ML-HSE06 hybrid DFT predicts that thallium-site lead in LaTe$_{2}$Tl (R-3m) (remark: further charges may be stable) has a transition level above valence band (+1/0) of 1.1 eV.

ML-HSE06 hybrid DFT gives the oxygen self-interstitial in BO$_{3}$Sc (R-3c) (remark: further charges may be stable) a transition level above valence band (+1/0) of 0.9 eV.

ML-r2SCAN+rVV10 with HSE06 band edges gives selenium-site fluorine in GeInSe (R-3m) (remark: further charges may be stable) a transition level above valence band (+1/0) of 0.6 eV.

ML-r2SCAN with HSE06 band edges gives nitrogen-site selenium in Ba$_{4}$MgN$_{6}$Si$_{2}$ (Fddd) (remark: further charges may be stable) a transition level above valence band (+1/0) of 2.4 eV.